Machine-learning estimates, not calculations

surrogate r²SCAN+rVV10 run on SrBi2Ta2O9(100) on top of Sr2ZnN2(001) finished: work of separation = 1.48 J/m²
surrogate r²SCAN+rVV10 run on Pnma Cr3C2(001) on P6/mmm ZrB2(0001) finished: work of separation = 5.5 J/m²
surrogate r²SCAN+rVV10 run on Bi(0001) on top of KErS2(0001) (remark: this method failed a lab check: work of separation) finished: work of separation = 0.25 J/m²
surrogate r²SCAN+rVV10 run on P-3m1 Ni2In3(0001) on P6/mmm LaGa2(0001) finished: work of separation = 2.65 J/m²
surrogate r²SCAN+rVV10 run on Tm(10-10) on top of BaSiO3(001) (remark: this method failed a lab check: work of separation) finished: work of separation = 1.4 J/m²
surrogate r²SCAN+rVV10 run on TiB(001) on top of Ti3AlN(110) finished: work of separation = 5.61 J/m²
surrogate r²SCAN+rVV10 run on Cu3Au(111) on top of PbI2(0001) [4H polytype] (remark: this method failed a lab check: work of separation) finished: work of separation = 0.43 J/m²
surrogate r²SCAN+rVV10 run on CuSe2(010) on top of RuAl(110) finished: work of separation = 2.24 J/m²
surrogate r²SCAN+rVV10 run on Ag(110) on top of Hf3Ge2(110) finished: work of separation = 2.78 J/m²
surrogate r²SCAN+rVV10 run on Ni2Si(100) on top of YNi2(110) finished: work of separation = 4.24 J/m²
surrogate r²SCAN+rVV10 run on NbTe4(110) on top of Pd(111) finished: work of separation = 1.7 J/m²
surrogate r²SCAN+rVV10 run on Ti6O(0001) on top of PtIn2(110) finished: work of separation = 3.28 J/m²
surrogate r²SCAN+rVV10 run on CrO2(100) on top of Ag2GeS3(100) (remark: this method failed a lab check: work of separation) finished: work of separation = 0.56 J/m²
surrogate r²SCAN+rVV10 run on AgIn5Se8(001) on top of LaOBr(001) finished: work of separation = 0.36 J/m²
surrogate r²SCAN+rVV10 run on HoHg(111) on top of TbZn(111) finished: work of separation = 2.89 J/m²
surrogate r²SCAN+rVV10 run on Be(0001) on top of Ti2C(111) finished: work of separation = 4.39 J/m²
surrogate r²SCAN+rVV10 run on cubic CsPbBr3(110) on top of Ba4Ta2O9(10-10) finished: work of separation = 0.45 J/m²
surrogate r²SCAN+rVV10 run on Ta5B6(010) on top of Zr2Si(001) finished: work of separation = 4.71 J/m²
surrogate r²SCAN+rVV10 run on V(110) on TiO2(001) (brookite structure) (remark: this method failed a lab check: a work of adhesion's change between two substrates) finished: work of separation = 2.86 J/m²
surrogate r²SCAN+rVV10 run on Nb5Se4(110) on top of Ti5Se4(110) finished: work of separation = 1.69 J/m²
surrogate r²SCAN+rVV10 run on YPd3(110) on top of AlAs(110) (remark: this method failed a lab check: work of separation) finished: work of separation = 2.36 J/m²
surrogate r²SCAN+rVV10 run on Ag(111)–N-terminated Ta2N(0001) interface (remark: this method has passed no lab check, and failed one on pairs that react) finished: work of separation = 1.34 J/m²
surrogate r²SCAN+rVV10 run on Fm-3m Co2MnAl(100) on Cmce LaOS(201) (remark: this method failed a lab check: work of separation) finished: work of separation = 1.86 J/m²
surrogate r²SCAN+rVV10 run on Ga(001) on top of Pt(110) finished: work of separation = 4.25 J/m²